Machine-learning estimates for possibly hypothetical materials

Task: estimate the ML-DFT (r2SCAN) result for a (112) slab of tetragonal Mn₂CaSb (space group P4/mmm).
Answer: WF 3.26 eV

Q: What does ML-DFT (r2SCAN) give for a (001) slab of tetragonal Sc₂Zn₃Re (space group I4/mmm)?
A: The WF is 3.57 eV.

Q: What does ML-DFT (r2SCAN) give for the (001) surface of NdPd2Si2 (space group I4/mmm)?
A: The WF is 2.56 eV.

Task: estimate the ML-DFT (r2SCAN) result for a (202̄1) slab of hexagonal NdNi₆Ge₄ (space group P6̄m2).
Answer: WF 4.16 eV